Compound, Theory, Remark, Predicted optical band gap (Tauc) [eV]
amorphous Ge0.53Te0.24Sb0.2Se0.03, ML-r2SCAN with HSE06's shift, a learned potential made the glass; this method failed a lab check, 0.3
amorphous In63Ge19Zn18 oxide, ML-r2SCAN with HSE06's shift, a learned potential made the glass; this method failed a lab check, 2.3
amorphous Nb0.59Si0.31Ti0.1O2.29, ML-r2SCAN with HSE06's shift, a learned potential made the glass; this method failed a lab check, 4.3
"amorphous Te-Ge-Si (10 at.% Ge and 10 at.% Si, balance Te)", ML-r2SCAN with HSE06's shift, a learned potential made the glass; this method failed a lab check, 0.7
amorphous Al46Si29Pd25 oxide, ML-r2SCAN with HSE06's shift, a learned potential made the glass; this method failed a lab check, 3.9
amorphous Ge0.37Se0.33Sb0.3, ML-r2SCAN with HSE06's shift, a learned potential made the glass; this method failed a lab check, 0.4
amorphous Ge55Te28Se17, ML-r2SCAN with HSE06's shift, a learned potential made the glass; this method failed a lab check, 0.4
amorphous S0.54Ga0.3As0.16, ML-r2SCAN with HSE06's shift, a learned potential made the glass; this method failed a lab check, 2.1
"amorphous silicon indium oxynitride (In/(Si+In) = 0.07, N/(N+O) = 0.35)", ML-r2SCAN with HSE06's shift, a learned potential made the glass; this method failed a lab check, 4.6
amorphous S0.53As0.42Se0.05, ML-r2SCAN with HSE06's shift, a learned potential made the glass; this method failed a lab check, 2.0
amorphous Te0.46As0.43Se0.11, ML-r2SCAN with HSE06's shift, a learned potential made the glass; this method failed a lab check, 0.8
amorphous La0.46Hf0.23Al0.19Si0.12O1.68, ML-r2SCAN with HSE06's shift, a learned potential made the glass; this method failed a lab check, 5.7
amorphous Sb61Ge9Te30, ML-r2SCAN with HSE06's shift, a learned potential made the glass; this method failed a lab check, 0.3
amorphous In0.55Sn0.37Si0.08O1.72, ML-r2SCAN with HSE06's shift, a learned potential made the glass; this method failed a lab check, 2.3
"amorphous lanthanum silicon magnesium oxynitride (Si/(La+Si+Mg) = 0.21, Mg/(La+Si+Mg) = 0.15, N/(N+O) = 0.22)", ML-r2SCAN with HSE06's shift, a learned potential made the glass; this method failed a lab check, 3.7
amorphous Si0.61Ca0.29P0.1O1.76, ML-r2SCAN with HSE06's shift, a learned potential made the glass; this method failed a lab check, 6.8
amorphous Al0.3Y0.25Ga0.23Hf0.22O1.61, ML-r2SCAN with HSE06's shift, a learned potential made the glass; this method failed a lab check, 5.3
amorphous Se0.75As0.12Te0.1Ge0.03, ML-r2SCAN with HSE06's shift, a learned potential made the glass; this method failed a lab check, 1.3
amorphous Se0.53Sb0.28S0.19, ML-r2SCAN with HSE06's shift, a learned potential made the glass; this method failed a lab check, 1.3
amorphous Ni29Ge7S64, ML-r2SCAN with HSE06's shift, a learned potential made the glass; this method failed a lab check, 1.9
amorphous Te0.63As0.29Se0.08, ML-r2SCAN with HSE06's shift, a learned potential made the glass; this method failed a lab check, 0.7
amorphous Ge0.63Te0.36Sb0.01, ML-r2SCAN with HSE06's shift, a learned potential made the glass; this method failed a lab check, 0.3
amorphous S0.51As0.36Ga0.13, ML-r2SCAN with HSE06's shift, a learned potential made the glass; this method failed a lab check, 1.7
amorphous Te0.71In0.17S0.08Al0.04, ML-r2SCAN with HSE06's shift, a learned potential made the glass; this method failed a lab check, 0.7